ML estimates for real and hypothetical materials (not simulated directly)

formula & space group & method & volume per atom [Å³/atom] \\
\hline
Ni4(S2O7)(SO4)3 & Amm2 & ML-r2SCAN+U+rVV10 & 11 \\